ML estimates (not simulated directly)

amorphous Si91C9 at 2.312 g/cm³ was studied in ML-r2SCAN+rVV10 (remark: a learned potential made the glass), where its formation energy per atom (E_form) equals 0.3 eV per atom.

glassy In23.4Si8.1B6.9O61.6 was studied in ML-r2SCAN+rVV10 (remark: a learned potential made the glass), where its formation energy per atom (E_form) equals -2.2 eV per atom.

Within ML-r2SCAN+rVV10, amorphous Nb42Si34Ti24 oxide (remark: a learned potential made the glass) is found to have a formation energy per atom (E_form) of -3.0 eV per atom.

Within ML-r2SCAN+rVV10, glassy SrTeSe (atomic ratio Sr:Te:Se = 22:37:41) (remark: a learned potential made the glass) is found to have a formation energy per atom (E_form) of -0.6 eV per atom.

Within ML-r2SCAN+rVV10, glassy Zn31.5Ga12Al2.8O53.7 (remark: a learned potential made the glass) is found to have a formation energy per atom (E_form) of -1.8 eV per atom.

amorphous Co34Fe56Zr10 was studied in ML-DFT (r2SCAN) (remark: a learned potential made the glass), where its formation energy per atom (E_form) equals 0.0 eV per atom.

Within ML-r2SCAN+rVV10, glassy Zr18Hf12.4La9.6O30N30 (remark: a learned potential made the glass) is found to have a formation energy per atom (E_form) of -2.7 eV per atom.

non-crystalline NbC (atomic ratio Nb:C = 67:33) was studied in ML-DFT (r2SCAN) (remark: a learned potential made the glass), where its formation energy per atom (E_form) equals -0.3 eV per atom.

glassy La23.5Si7.7Al7.3O61.5 was studied in ML-r2SCAN+rVV10 (remark: a learned potential made the glass), where its formation energy per atom (E_form) equals -3.5 eV per atom.

Within ML-r2SCAN+rVV10, glassy Al19.1Ti15.4Sr3O62.5 (remark: a learned potential made the glass) is found to have a formation energy per atom (E_form) of -3.3 eV per atom.

Within ML-r2SCAN+rVV10, glassy Sn26.9Al6.5Ge1O65.6 (remark: a learned potential made the glass) is found to have a formation energy per atom (E_form) of -2.0 eV per atom.

non-crystalline WFeB (atomic ratio W:Fe:B = 58:9:33) was studied in ML-DFT (r2SCAN) (remark: a learned potential made the glass), where its formation energy per atom (E_form) equals 0.1 eV per atom.